Estimated by a model fitted to DFT

- film of cubic Co2MnGa (100) on cubic HfIr3 (100): ML-predicted r²SCAN+rVV10 ideal work of separation (W_sep) 6.7 J/m2
- film of orthorhombic copper germanium telluride (121) on cubic TaIr3 (111): ML-predicted r²SCAN+rVV10 ideal work of separation (W_sep) 2.5 J/m2
- film of cubic TiW (110) [bcc (110)] on cubic YZn (100): ML-predicted r²SCAN+rVV10 ideal work of separation (W_sep) 3.3 J/m2
- film of cubic mercuric fluoride (111) on cubic sodium sulfide (111): ML-predicted r²SCAN+rVV10 ideal work of separation (W_sep) 0.8 J/m2